ordered LiMg0.75Zn2.25FeS5 (P1); ML-r2SCAN+rVV10; K_0: 60 GPa
In15MoO24 (C2), vacancy-mediated O self-diffusion, path: the easiest; ML-r2SCAN on a learned potential's paths; migration barrier: 1.20 eV
Al0.9375In0.0625As/AlP heterostructure on GaP(001); ML-HSE06 + SOC (remark: this method failed a lab check); CBM of AlP relative to In0.0625Al0.9375As: -0.13 eV
MgTiO3(01-12) (R-3)/PrB6(111) (Pm-3m) stack; ML-r2SCAN+rVV10 (remark: this method failed a lab check); work of separation: 1.38 J/m2
Cmcm InBr(010) on Pm-3m LaAlO3(110); ML-r2SCAN+rVV10 with HSE06 band edges; VBM of InBr relative to LaAlO3: 2.87 eV
CaTe(100) (Fm-3m) deposited on Al2O3(0001) (R-3c), lattice match 2; ML-r2SCAN+rVV10 with HSE06 band edges; VBM of CaTe relative to Al2O3: 3.58 eV
In0.5Al0.5As0.375P0.625/Al0.125Ga0.875As0.25P0.75 heterostructure on GaAs(001); ML-HSE06 + SOC (remark: this method failed a lab check); VBM of In0.5Al0.5As0.375P0.625 relative to Al0.125Ga0.875As0.25P0.75: -0.20 eV
amorphous As87La13 oxide; ML-DFT-r2SCAN (remark: a learned potential made the glass); predicted bandgap energy with band tails included: 3.30 eV
CsH5P2O8 (P21/c); ML-DFT-r2SCAN; valence-band hole effective mass: 23.4 mₑ
c-BN(001) with a VSn2 overlayer; ML-r2SCAN with HSE06 band edges (remark: this method failed a lab check); n-type Schottky barrier: 2.92 eV
ordered Sr0.25Ca0.75Te(110) surface (Pm-3m); ML-r2SCAN+rVV10; ionization energy: 4.69 eV
SrHfPSF (Pmmn); ML-DFT-HSE06; predicted E_g: 0.76 eV
Bi (R-3m), dilute Si solute; ML-r2SCAN+rVV10; ΔH_sol (elemental solute reference): 1.23 eV
Mg3P2(100) (Ia-3) deposited on PtGeSe(010) (Pca21); ML-r2SCAN+rVV10 with HSE06 band edges; VBM of Mg3P2 relative to PtGeSe: -0.54 eV
amorphous Fe oxide; ML-r2SCAN with HSE06's shift (remark: a learned potential made the glass; this method failed a lab check); predicted optical gap E_opt from Tauc extrapolation: 3.75 eV
Au(111) (Fm-3m)/ScN(100) (Fm-3m) interface; ML-r2SCAN+rVV10 with HSE06 band edges (remark: this method failed a lab check); n-type Schottky barrier: 0.17 eV
amorphous Sb53Ti43La4 oxide; ML-DFT-r2SCAN (remark: a learned potential made the glass); predicted bandgap energy with band tails included: 2.75 eV
WB2(0001) (P63/mmc)/CaF2(111) (Fm-3m) stack; ML-r2SCAN+rVV10 (remark: this method failed a lab check); work of separation: 0.72 J/m2
ScSe (Fm-3m), vacancy-mediated Se self-diffusion, path: the easiest; ML-r2SCAN on a learned potential's paths; migration barrier: 1.48 eV
bilayer ThNBr; ML-r2SCAN+rVV10 (remark: this method failed a lab check); work of separation: 0.368 J/m2
AsSe2 (C2/m), (010) surface; ML-r2SCAN+rVV10; surface energy γ: 0.29 J/m2
melt-quenched amorphous Ga–Ge–Se–S (5 at.% Ga, 31 at.% Ge, 22 at.% Se and 42 at.% S); ML-r2SCAN+D3 (remark: a learned potential made the glass); energy of formation: -0.28 eV per atom
LiMnPO4 (Imma); ML-HSE06, on the structure from r2SCAN+U; ε_∞ (HSE06): 2.89
Al(111) bonded to K-terminated KMgF3(001); ML-r2SCAN+rVV10 with HSE06 band edges; n-type Schottky barrier: 3.66 eV